## CoFeGe4 (Cmce)
ML-r²SCAN results
electrical resistivity at 300 K: 45.0 μΩ·cm

## (101)-oriented SiO2 surface (P2/m), from the bulk band edges
ML-HSE06 results
E_vac − E_VBM: 10.50 eV

## BiLa2Cs4SbF16 (P1)
ML-r²SCAN results
shear modulus of elasticity: 16.5 GPa

## VYO4 (C2/m)
ML-HSE06, on the structure from r²SCAN+U results
high-frequency dielectric constant (HSE06): 3.57

## TiSe2 contact to monolayer antimonene
ML-r²SCAN+rVV10 results
work per unit area to rigidly separate the interface: 0.26 J m⁻²

## (10-10)-oriented CuH surface (P6_3mc), from the bulk band edges
ML-HSE06 results
E_vac − E_VBM: 5.03 eV

## film of Pd2As on ZnO (10-10)
ML-r²SCAN with HSE06 band edges results
remark: this method failed a lab check
electron barrier height: 0.30 eV

## CuB2O4 (R-3), interchange of one Cu atom and one B atom, charge: 0
ML-r²SCAN+U results
defect formation energy E_form of a closely spaced antisite pair: 3.16 eV

## TaZn2Sn (P4/mmm), (221) surface
ML-r²SCAN results
surface energy per unit area: 0.91 J m⁻²

## (01-12)-oriented ScYO3 surface (R-3)
ML-r²SCAN results
E_vac − E_VBM: 5.07 eV

## amorphous Ta14.8Ti8.6Si7.4O69.1
ML-r²SCAN results
remark: a learned potential made the glass
εs: 14.8

## amorphous tin-germanium-arsenic-tellurium (14 at.% Sn, 18 at.% Ge, 21 at.% As and 47 at.% Te)
ML-r²SCAN+rVV10 results
remark: a learned potential made the glass
elastic modulus: 25.5 GPa

## (12-32)-oriented Ga2O3 surface (P-3)
ML-r²SCAN+rVV10 results
E_vac − E_VBM: 7.49 eV

## crystalline OsZn on amorphous HfO2 with 7 O/nm² between them
ML-r²SCAN results
remark: a learned potential made the glass; this method failed a lab check
metal gate effective work function: 5.05 eV

## (001)-oriented Rh2NiTe2 surface (Ibam)
ML-RPBE results
DFT-RPBE adsorption energy E_ads of N: 1.57 eV

## Bi2HgPaCs3Se8 (C2)
ML-r²SCAN+rVV10 results
electron effective mass: 6.3 m0

## AlIn3Li2Ge2Sb2 (C2)
ML-r²SCAN results
ε∞: 15.8

## Li in the Al matrix (T = 800 K)
ML-r²SCAN results
intergranular segregation free energy: -0.21 eV

## BiPd6Cr (P4/mmm)
ML-r²SCAN results
plasma frequency: 2.90 eV

## ThTiN2 (P4/mmm), neutral Ti vacancy, Ti-rich
ML-r²SCAN results
formation energy E_f: 1.69 eV

## ScLa2Ge2 (Immm), neutral Sc vacancy (V_Sc), in the scandium-rich limit
ML-r²SCAN results
formation energy E_f: 1.63 eV

## CdSiF6 (P-4)
ML-HSE06, on the structure from r²SCAN+U results
high-frequency dielectric constant (HSE06): 2.05

## Al2Cu2Te3Se (C2), Lu on the Cu site (Lu_Cu)
ML-DD-RSH-CAM results
remark: further charges may be stable
E(+/0) - E_VBM: 1.58 eV

## amorphous antimony-sulfur (61 at.% Sb and 39 at.% S)
ML-r²SCAN+D3 results
remark: a learned potential made the glass
estimated Eg excluding tail states: 1.22 eV

## Ga0.5Al0.5Sb/AlAs heterostructure, coherently strained to (110)-oriented InAs0.4375P0.5625
ML-HSE06+SOC results
remark: this method failed a lab check
conduction band offset of AlAs with respect to Al0.5Ga0.5Sb: -0.21 eV

## Bi3In2AsSe9 (C2), Se_i diffusion, path: the easiest
ML-HSE06 on a learned potential's paths results
Em: 0.54 eV

## Ni (111) on top of NaCl (001)
ML-r²SCAN+rVV10 results
remark: this method failed a lab check
interfacial work of separation: 0.47 J m⁻²

## SnGa4PTe2 (P-4m2)
ML-r²SCAN+rVV10 results
bulk modulus B: 51.8 GPa

## LaPdRh2 (Cmcm)
ML-r²SCAN+rVV10 results
shear modulus of elasticity: 47.1 GPa

## Zn2InO2(BO3) (Pbam), (010) surface, from the bulk band edges
ML-HSE06 results
E_vac − E_VBM: 7.62 eV

## (001)-oriented MnMgSiO4 surface (Imma)
ML-r²SCAN results
E_vac − E_VBM: 5.10 eV

## Cu2MgGe (P6_3/mmc)
ML-r²SCAN results
electrical resistivity at 300 K: 13.1 μΩ·cm